crystal; symmetry; theory; wavelength of the dip in reflectivity [nm]
tetragonal Ba5Y11Ni4Ge13 (barium yttrium nickel germanide); P4/mmm; ML-DFT-r2SCAN; 530
rhombohedral NiSeF2; R-3m; ML-r2SCAN+U+rVV10; 520